Estimates, from a fitted model

# ML-estimated bandgap [electron-volts]; ML-estimated formation enthalpy [eV/atom]; ML-estimated characteristic Debye temperature [K]
TlAl0.82In0.18Te2.04, 1.19 -0.50 150
ZnRb₂H₄W₂O₈, 3.79 -1.7 250
CrBiS₃, 0.63 -0.62 260
Zr₀.₉Hf₀.₁O₂S₀.₀₀₄₂, 5.24 -3.8 550
Si₀.₈Sn₀.₂H₄, 7.05 0.09 230
Sn₀.₉₈In₀.₀₂Te, 0.24 -0.30 200
CsTbSe₂, 2.93 -2.0 200
AlV(SeO4)2 (P21/c), 2.77 -1.8 400